Estimates, from a fitted model

ML-estimated fundamental band gap [eV]:
K3La0.97Ce0.03P2O8 7.5
KPr0.9Nd0.1O2 (R-3m, #166) 4.6
B22H32Te3.8S0.2 4.2
Si1.95Ti0.05Cl2O3 5.0
S3ScSm 2.0
K2La1.88B0.12Ti3O10 3.5
IK0.3Rb0.7 5.7
PTe 1.2
B3NiO7Y 4.3
O11PbSb2V2 2.3
Cu2Te0.85S0.15 1.0
Al0.4In1.6O3 3.5
AgAs2S9Sb2Tl3 1.8
MoNi3O10Si2 2.7
Zn0.76Mn0.24O 2.9
Cd3AsP 0.22